Estimates for ideal, clean interfaces

* R-3c Ti2O3(0001) on P63/mmc ZrNi3(10-10): ML-r2SCAN+rVV10 work of separation W_sep 2.89 J/m2
* cubic FeRh(110)/cubic BaNbO3(100) interface: ML-r2SCAN+rVV10 work of separation W_sep 2.59 J/m2